Values estimated by a neural network for real and hypothetical materials:

PbSnO₃/Pb₀.₅Sr₀.₅SnO₃ heterostructure on a (001) KSbO₃ substrate by an ML model of a dielectric-dependent hybrid with spin–orbit coupling (remark: this method failed a lab check) -> electron barrier from the first layer into the second 0.24 eV
Mg₂Ta₂O₇ (C2/c) by ML-r²SCAN -> electronic permittivity by r2SCAN 3.12
Zr₅Ti₂Zn₅Rh₂ (I4/mmm), (112) slab by ML-r²SCAN -> surface energy 1.87 J/m2
Ca5Lu2O8 (Immm) by ML-GW (G0W0@r2SCAN) -> predicted band gap 5.92 eV
Al₆In₃Ag₁₆Te₈ (Cmcm), (023) slab by ML-r²SCAN -> surface energy 0.41 J/m2
RbCuAl₂Te₄ (I4̄2m) by ML-r2SCAN and r2SCAN+rVV10 -> electronic permittivity 6.79
Li2PtAl3O6 (P63/mmc) by ML-r²SCAN -> predicted band gap 0.00 eV
HoAuIr (P6̄2m) by ML-r²SCAN -> phonon-limited resistivity at 300 K 41.1 μΩ cm
CuAl₂(211) (I4/mcm) contact on SiC(110) (F4̄3m) by ML-r2SCAN+rVV10 with HSE06 band edges (remark: this method failed a lab check) -> electron barrier 0.60 eV
BaTi₀.₇₅Sn₀.₂₅O₃/Ba₀.₅Ca₀.₅Zr₀.₂₅Hf₀.₇₅O₃ heterostructure on a (001) PbSnO₃ substrate by an ML model of a dielectric-dependent hybrid with spin–orbit coupling (remark: this method failed a lab check) -> electron barrier from the first layer into the second 1.99 eV
Ge₃N₄(101̄0) (P31c) on top of TiS₂(0001) (P3̄m1) by ML-r2SCAN+rVV10 (remark: this method failed a lab check) -> work of separation 0.65 J/m²
Mo₂GaC(0001) (P6₃/mmc) contact on Bi₂O₂Se(103) (I4/mmm) by ML-r2SCAN+rVV10 with HSE06 band edges (remark: this method failed a lab check) -> electron barrier -0.47 eV